Crystal & Symmetry & Theory & Magnon bandwidth [meV] \\
\hline
Li4MoNb3O12 & Im-3m & ML-r²SCAN & 57 \\
Mn$_2$SiZr$_2$ & Cmmm & ML-r²SCAN & 325 \\